| Compound | Space group | Theory | Real refractive index (589 nm) |
|---|---|---|---|
| orthorhombic BaHf₂InRhS₆ | Cmcm | ML-r2SCAN shifted to the HSE06 gap | 3.55 |